Values estimated by a neural network for real and hypothetical materials.

Task: estimate the ML-r2SCAN result for monoclinic BeAgF5(20-1) (C2/c).
Answer: ionization energy 9.3 eV

Q: What does ML-r²SCAN with HSE06's shift give for a-Al-Y-Sr-O (cation ratio Al:Y:Sr = 47:37:16) (remark: a learned potential made the glass; this method failed a lab check)?
A: The estimated Tauc gap is 5.5 eV.

Q: What does ML-HSE06 give for antisite Si on the Se sublattice in tetragonal CdAg2SiSe4 (I-4) (remark: further charges may be stable)?
A: The transition level above valence band (0/-1) is 1.1 eV.

Q: What does ML-r²SCAN with HSE06's shift give for a-Nb-Si-O (cation ratio Nb:Si = 73:27) (remark: a learned potential made the glass; this method failed a lab check)?
A: The estimated Tauc gap is 4.3 eV.

Task: estimate the ML-r2SCAN result for monoclinic RbFr2Be6B5O15 (C2) (remark: without LO-TO splitting).
Answer: highest zone-center phonon 1426 cm⁻¹

Q: What does ML-r2SCAN give for a-Si26.1Al9B5.7O29.6N29.6 (remark: a learned potential made the glass)?
A: The static dielectric constant is 6.8.

Q: What does ML-r2SCAN give for monoclinic Ba2RbI5 (P21/c)?
A: The electronic permittivity is 3.7.

Task: estimate the ML-HSE06 result for a-Y-Al-Ge-O (cation ratio Y:Al:Ge = 42:40:18) (remark: a learned potential made the glass).
Answer: estimated gap with tail states 5.1 eV

Q: What does ML-r²SCAN+U give for hexagonal dipotassium tetrachlorocobaltate (P63) (at T = 300 K)?
A: The isotopically pure lattice thermal conductivity is 0.5 W/(m K).

Task: estimate the ML-PBEsol result for tetragonal Co8Sc4Th (I4/mmm).
Answer: phonon-limited resistivity at 300 K 57 μΩ cm

Task: estimate the ML-HSE06 with spin-orbit coupling where it matters, averaged at 300 K result for rhombohedral Ca2SnCl6 (R-3) (carriers: holes).
Answer: mean hole mass in HSE06 3.2 mₑ

Task: estimate the ML model of the study of adsorption in HSE06 (starting from r²SCAN's structures) result for the (001) surface of Ru2PdIn (P4/mmm).
Answer: adsorption energy of H by HSE06 -0.4 eV

Q: What does ML-r²SCAN with HSE06 band edges give for RhSi on a 4H-SiC (000-1) substrate (remark: this method failed a lab check)?
A: The electron barrier is 1.5 eV.

Task: estimate the ML-r2SCAN result for cubic Ga2Ni6Ho3 (Im-3m) (remark: 4f levels left out).
Answer: estimated band gap 0.0 eV

Task: estimate the ML-r²SCAN+rVV10 result for orthorhombic TiBaTl5AsSe8(001) (P21212).
Answer: ionization energy 5.3 eV

Task: estimate the ML-PBEsol result for monoclinic FeMo4B4 (C2/m).
Answer: bulk modulus 324 GPa

Q: What does an ML model of an optimally tuned hybrid with spin-orbit coupling give for triclinic MoAlO4 (P-1)?
A: The estimated band gap is 2.5 eV.

Task: estimate the ML-r2SCAN result for triclinic Co12Fe9Np2Si7 (P1).
Answer: shear modulus 86 GPa

Task: estimate the ML-HSE06 result for Ca8MoO11F2 (Cc).
Answer: electronic permittivity 3.3

Q: What does ML-r²SCAN+rVV10 with HSE06 band edges give for the single-layer ZrS3/Mo (111) interface (remark: this method failed a lab check)?
A: The electron barrier is 0.0 eV.

Task: estimate the ML-r²SCAN with HSE06 band edges result for Ba-site K in rhombohedral WSrBa2O6 (R-3) (under the most favorable growth conditions for the defect) (remark: further charges may be stable).
Answer: formation energy with Fermi level in mid gap 0.0 eV

Q: What does ML-r2SCAN give for amorphous Ga53Sn28Hf19 oxide (remark: a learned potential made the glass)?
A: The static dielectric constant is 14.

Task: estimate the ML-r²SCAN+rVV10 result for hexagonal Sr2LiAsS(11-28) (P63/mmc).
Answer: ionization energy 3.4 eV

Q: What does an ML model of the study of adsorption in HSE06+D4 (starting from r²SCAN's structures) give for orthorhombic GaGe2C2N(010) (Pmn21)?
A: The adsorption energy of O by HSE06+D4 is 2.0 eV.